According to ML-r²SCAN+rVV10 with HSE06 band edges, the SrZrO3 (001) (Pnma)/CdS (111)A (F-43m) interface has a VBM of the film relative to the substrate of -1.4 eV.
According to ML-r²SCAN+rVV10 with HSE06 band edges, the HfO2 (010) (Pbca)/BaNiF6 (10-10) (R-3m) interface has a VBM of the film relative to the substrate of 2.4 eV.
At the ML-r²SCAN+rVV10 with HSE06 band edges level, P63mc CdSe(0001)A on P42/nmc HfO2(100) shows a VBM of the film relative to the substrate of 2.3 eV.
At the ML-r²SCAN+rVV10 with HSE06 band edges level, Fm-3m CaS(100) on R-3 MgTiO3(0001) shows a VBM of the film relative to the substrate of 2.4 eV.
According to ML-r²SCAN+rVV10 with HSE06 band edges, the InNbO4 (010) (P2/c)/BaMg2As2 (0001) (P-3m1) interface has a VBM of the film relative to the substrate of -3.2 eV.
According to ML-r²SCAN+rVV10 with HSE06 band edges, Ia-3d Y3Al5O12(110) on Fd-3m ZnCr2O4(110) has a VBM of the film relative to the substrate of -1.4 eV.
At the ML-r²SCAN+rVV10 with HSE06 band edges level, Fm-3m K2SnCl6(111) on F-43m TiNiSn(110) shows a VBM of the film relative to the substrate of -3.1 eV.
At the ML-r²SCAN+rVV10 with HSE06 band edges level, the LiCl (100) (Fm-3m)/CuI (10-10) (P63mc) interface shows a VBM of the film relative to the substrate of -2.8 eV.
According to ML-r²SCAN+rVV10 with HSE06 band edges, the Mg2Si (110) (Fm-3m)/GaP (110) (F-43m) interface has a VBM of the film relative to the substrate of 0.7 eV.
According to ML-r²SCAN+rVV10 with HSE06 band edges, the Sr3Ti2O7 (001) (I4/mmm)/RbN3 (112) (I4/mcm) interface has a VBM of the film relative to the substrate of 1.0 eV.
According to ML-r²SCAN+rVV10 with HSE06 band edges, the SiC (110) (F-43m)/GeO2 (10-11) (P3121) interface has a VBM of the film relative to the substrate of 3.0 eV.
According to ML-r²SCAN+rVV10 with HSE06 band edges, the BaSiO3 (001) (P212121)/MgO (100) (Fm-3m) interface has a VBM of the film relative to the substrate of -1.2 eV.
According to ML-r²SCAN+rVV10 with HSE06 band edges, Fm-3m BaS(100) on P4/mmm K2PtCl4(001) has a VBM of the film relative to the substrate of 1.2 eV.
At the ML-r²SCAN+rVV10 with HSE06 band edges level, I4/mmm KrF2(112) on Pnma Ca2Sn(100) shows a VBM of the film relative to the substrate of -3.3 eV.
According to ML-r²SCAN+rVV10 with HSE06 band edges, the SnSe (100) (Pnma)/La2SiO5 (10-1) (P21/c) interface has a VBM of the film relative to the substrate of 2.9 eV.
At the ML-r²SCAN+rVV10 with HSE06 band edges level, the LiOH (001) (P4/nmm)/SiC2N4 (100) (Pn-3m) interface shows a VBM of the film relative to the substrate of 0.1 eV.
According to ML-r²SCAN+rVV10 with HSE06 band edges, the Sr4P2O (001) (I4/mmm)/RbHoS2 (0001) (R-3m) interface (remark: 4f levels left out) has a VBM of the film relative to the substrate of -1.0 eV.
At the ML-r²SCAN+rVV10 with HSE06 band edges level, the GeO2 (110) (P42/mnm)/RbBr (110) (Fm-3m) interface shows a VBM of the film relative to the substrate of -0.9 eV.
According to ML-r²SCAN+rVV10 with HSE06 band edges, the CsAgO (101) (I4/m)/TiO2 (100) (P42/mnm) interface, lattice match 2 has a VBM of the film relative to the substrate of 2.4 eV.
According to ML-r²SCAN+rVV10 with HSE06 band edges, the MgCO3 (10-14) (R-3c)/Y2SiO5 (20-1) (C2/c) interface has a VBM of the film relative to the substrate of -0.8 eV.
According to ML-r²SCAN+rVV10 with HSE06 band edges, the MgS (100) (Fm-3m)/Zn3Mo2O9 (10-2) (P21/m) interface has a VBM of the film relative to the substrate of 1.4 eV.
According to ML-r²SCAN+rVV10 with HSE06 band edges, the NdAlO3 (01-12) (R-3c)/Ag2SO4 (001) (Fddd) interface (remark: 4f levels left out) has a VBM of the film relative to the substrate of 0.3 eV.
At the ML-r²SCAN+rVV10 with HSE06 band edges level, Fm-3m CaS(100) on P-4m2 AlInP2(100) [zincblende (110)] shows a VBM of the film relative to the substrate of -1.1 eV.
At the ML-r²SCAN+rVV10 with HSE06 band edges level, the LaN (100) (Fm-3m)/Ca3WO6 (001) (P21/c) interface shows a VBM of the film relative to the substrate of 2.9 eV.